Estimated by a model fitted to DFT

ML-predicted HSE06 predicts that a nearest-neighbor pair of an extra, interstitial W atom and Ti at a W site in bulk 2H-WS2 has a fixed-charge binding energy (q = 0) of 2.62 eV.
ML-HSE06 predicts that one Ag atom in place of a host Si atom with a vacancy on the Si sublattice as its nearest neighbour in β-Si3N4 has a binding energy (Fermi level at the valence band's top) of 2.74 eV.
ML-estimated HSE06 predicts that Be on Hf's site next to N on O's site in monoclinic HfO2 has a binding energy (positive if they attract) (Be_Hf(-2) + N_O(-1) → Be_Hf–N_O(-3)) of -0.58 eV.
surrogate HSE06 gives a nearest-neighbor pair of an O vacancy and an As_O substitution in rock-salt MgO an energy gain upon As_O(0) + v_O(+2) → As_O–v_O(+2) of 1.16 eV.
surrogate HSE06 predicts that the F_C-Ge_Si complex in 3C-SiC has a binding energy of the +3 complex of 0.14 eV.
ML-HSE06 gives the Sb_Ga substitutional defect with H at an interstitial site as its nearest neighbour in β-Ga2O3 a binding energy (positive if they attract) (Sb_Ga(+2) + H_i(+1) → Sb_Ga–H_i(+3)) of -0.71 eV.
ML-HSE06 predicts that a nearest-neighbor pair of Ga at a P site and B in place of one In atom in ZB InP has an energy released by the reaction B_In(0) + Ga_P(0) → B_In–Ga_P(0) of 0.68 eV.
ML-estimated HSE06 gives an Al atom occupying a Ga site next to Mg in place of one Ga atom in zinc-blende GaAs in F-43m a charge-neutral pair binding energy of -0.01 eV.